Task: estimate the ML-r2SCAN with HSE06 band edges result for F_O in Ba₂HfGe₂O₈ in P4bm (optimal growth conditions for forming the defect) (remark: further charges may be stable).
Answer: formation energy ΔE_f with the Fermi level at the center of the bandgap 0.24 eV

Task: estimate the ML model of the study of a defect (r2SCAN, against HSE06's band edges) result for interstitial H in PbLa2S4 in I-42d (remark: further charges may be stable).
Answer: defect formation energy for a midgap Fermi level, minimized over the allowed atomic chemical potentials 1.43 eV